Machine-learning estimates, not calculations

Calculations on a single Y atom replacing B next to the H_i defect in zinc-blende BAs with surrogate HSE06 yield a binding energy for E_F pinned at the conduction band's bottom of 0.42 eV.
Calculations on a nearest-neighbor pair of a F interstitial and As on the Hf site in monoclinic HfO2 with estimated HSE06 yield a binding energy (attraction positive) for As_Hf(-3) + F_i(-1) → As_Hf–F_i(-4) of -0.21 eV.
Calculations on a complex of strontium in place of one zirconium atom and a missing zirconium atom in monoclinic ZrO2 (space group P21/c) with ML-HSE06 yield a binding energy (positive if they attract) (Sr_Zr(-2) + v_Zr(-4) → Sr_Zr–v_Zr(-6)) of -0.84 eV.
Calculations on interstitial Ni paired with the Nb-on-Al substitution at nearest-neighbour distance in θ-Al2O3 (space group C2/m) with surrogate HSE06 yield an energy released by the reaction Nb_Al(-1) + Ni_i(0) + e⁻ → Nb_Al–Ni_i(-2) of 0.98 eV.
With ML-HSE06, we obtain for the Mn_i defect directly beside an extra Fe atom between lattice sites in Si2N2O (space group Cmc21) (remark: shallow levels aren't counted) a ε(+1/0) measured down from the conduction band edge of 2.6 eV.
With ML-HSE06, we obtain for the Li-on-Ga substitution next to Na on the Ga sublattice in β-Ga2O3 a binding energy (positive if they attract) (Li_Ga(-1) + Na_Ga(-2) → Li_Ga–Na_Ga(-3)) of -0.14 eV.
With ML-estimated HSE06, we obtain for B occupying one Ge site paired with O at a site normally held by Si at nearest-neighbour distance in zinc-blende SiGe (space group F-43m) (an ordered alloy) a pair binding energy (B_Ge(-1) + O_Si(0) → B_Ge–O_Si(-1)) of 0.27 eV.
With ML-predicted HSE06, we obtain for the Si-on-In substitution with substitutional Li on the In site as its nearest neighbour in crystalline InGaZnO4, with Ga and Zn ordered in rows a reaction energy gain for Li_In(-1) + Si_In(+1) → Li_In–Si_In(0) of 0.8 eV.
Calculations on the +1 state of interstitial K in BN (zinc-blende) with ML-predicted HSE06 yield a rate-limiting migration barrier of 1.63 eV.
Calculations on Mo on the Al sublattice directly beside a single Ta atom replacing Al in wurtzite AlN with ML-predicted HSE06 (remark: shallow levels aren't counted) yield a location of ε(-1/-2) above the valence band edge of 5.49 eV.
With surrogate HSE06, we obtain for a complex of the Sc monovacancy and As on the O sublattice at nearest-neighbour separation in bixbyite Sc2O3 (remark: shallow levels aren't counted) a -2/-3 thermodynamic level (from VBM) of 3.88 eV.
With surrogate HSE06, we obtain for the first-neighbour pair formed by the V_La defect and C occupying one O site in rhombohedral LaAlO3 (remark: shallow levels aren't counted) a ε(-3/-4) above the valence band maximum of 3.72 eV.